ML-r2SCAN+D4 gives SbSe (P-3m1) a formation enthalpy of -0.20 eV/atom.

ML-r2SCAN gives orthorhombic TiTe$_{2}$Au (Pnna) a r2SCAN plasma frequency of 1.68 eV.

ML-r2SCAN predicts that the (100) surface of Sc2PdPt (Fm-3m) has an E$_{surf}$ of 1.69 J/m².

ML-r2SCAN+rVV10 gives trigonal Ta$_{3}$Te$_{4}$Po$_{2}$ (P3m1) an estimated E$_{g}$ of 0.00 eV.

ML-r2SCAN gives the a-HfO$_{2}$–Nb$_{3}$Pb interface (remark: a learned potential made the glass; this method failed a lab check) an effective workfunction Φ$_{eff}$ of 4.01 eV.

ML-r2SCAN+rVV10 gives monolayer GeS supported on As(01$\bar{1}$2) an unrelaxed separation energy per unit area of 0.40 J/m².

ML-r2SCAN predicts that amorphous Sc70Sb30 oxynitride with 36% N (remark: a learned potential made the glass) has an estimated band gap (tail states included) of 2.45 eV.

ML-r2SCAN predicts that trigonal LiTlZrF$_{6}$ (P$\bar{3}$1c) has an effective mass of holes of 1.31 m_e.

ML-HSE06 gives monoclinic Sc$_{5}$Se$_{5}$S$_{3}$ (P2$_{1}$) an estimated E$_{g}$ of 0.55 eV.

ML-PBEsol gives monoclinic TaV$_{2}$B$_{4}$ (C2/m) a bulk modulus of 298 GPa.

ML-HSE06 + spin-orbit coupling gives the Si$_{0.25}$Ge$_{0.75}$–GaAs heterointerface (substrate: Ge(110)) (remark: this method failed a lab check) a barrier height for electrons going from the first layer to the second layer of 0.03 eV.

ML-r2SCAN+U and HSE06 gives Ti2CrSbAs2O12 (P1) an ε$_{inf}$ of 4.82.

ML-r2SCAN gives indium in palladium at 650 K a GB segregation free energy of -0.10 eV.

ML-r2SCAN predicts that the a-HfO$_{2}$–La$_{3}$Ti interface (remark: a learned potential made the glass) has an unrelaxed interfacial separation energy per unit area of 3.28 J/m².

ML-r2SCAN predicts that monoclinic FrRb$_{2}$B$_{5}$H$_{14}$ (P2/m) has a bulk modulus of 10.9 GPa.

ML-r2SCAN with HSE06 band edges predicts that PdSb on InAlP2(001) (remark: this method failed a lab check) has a Φ$_{Bn}$ of 1.23 eV.

ML-HSE06 gives monoclinic Cs$_{7}$Sn$_{2}$B$_{12}$H$_{12}$Br$_{13}$ (P2$_{1}$/c) an estimated E$_{g}$ of 3.85 eV.

ML-r2SCAN+rVV10 with HSE06 band edges gives Al(110) (Fm$\bar{3}$m) on NaInSe$_{2}$(10$\bar{1}$4) (R$\bar{3}$m) (remark: this method failed a lab check) a Φ$_{Bn}$ of 0.02 eV.

ML-r2SCAN gives amorphous Pb20Sb5Te75 (remark: a learned potential made the glass) a zero-frequency dielectric constant of 41.0.

ML-r2SCAN+rVV10 predicts that one tellurium and one cadmium atom with their lattice sites swapped in cubic cadmium(II) telluride (F$\bar{4}$3m) (charge: 0) has an energy required to interchange two atoms on nearby lattice sites of 4.46 eV.

ML-r2SCAN gives a (001)-oriented surface of tetragonal RhPd$_{2}$Ga$_{3}$ (P4/mmm) an E$_{surf}$ of 1.20 J/m².

ML-r2SCAN and r2SCAN+rVV10 gives monoclinic MgCdAg$_{2}$Te$_{3}$ (C2/m) a static k value of 14.9.

ML-HSE06 + spin-orbit coupling predicts that the In$_{0.5}$Al$_{0.1875}$Ga$_{0.3125}$As–Zn$_{0.25}$Cd$_{0.3125}$Mg$_{0.4375}$S$_{0.75}$Se$_{0.25}$ heterointerface (substrate: InP(001)) (remark: this method failed a lab check) has a barrier height for holes going from the first layer to the second layer of 1.42 eV.

an ML model of the study of a defect (r2SCAN, against HSE06's band edges) gives palladium-site vanadium in cubic palladium(IV) oxide (Pm$\bar{3}$m) (remark: further charges may be stable) a ΔH$_{f}$ of the defect at E$_{F}$ = E$_{VBM}$ + E$_{g}$/2 in its most favorable growth limit of 0.69 eV.

ML-r2SCAN predicts that a (111)-oriented surface of tetragonal CdSnSe$_{2}$ (I$\bar{4}$2d) has an ionisation energy of 4.96 eV.

ML-r2SCAN gives a neutral missing vanadium atom in orthorhombic V$_{5}$W$_{3}$ (Cmmm) (V-rich) a formation enthalpy of 3.13 eV.

ML-r2SCAN+rVV10 predicts that monolayer MoSi$_{2}$N$_{4}$ supported on Ta(111) has an unrelaxed separation energy per unit area of 0.61 J/m².

ML-r2SCAN predicts that tetragonal KNa$_{13}$LaTcSi$_{4}$O$_{20}$ (I$\bar{4}$) has a formation enthalpy of -2.34 eV/atom.

ML-r2SCAN predicts that a (101)-oriented surface of tetragonal Pt$_{2}$Pd (I4/mmm) has an electron work function of 5.15 eV.

ML-r2SCAN predicts that the (11-1) surface of SrTiV2O8 (C2/m) (from the bulk band edges) has an ionisation energy of 8.10 eV.

ML-HSE06 + spin-orbit coupling predicts that the Cd$_{0.875}$Mg$_{0.125}$S$_{0.75}$Te$_{0.25}$–In$_{0.375}$Ga$_{0.625}$As heterointerface (substrate: InP(001)) (remark: this method failed a lab check) has a barrier height for electrons going from the first layer to the second layer of -0.20 eV.

ML-r2SCAN predicts that the (0001) surface of ScF3 (P3121) has an ionisation energy of 10.27 eV.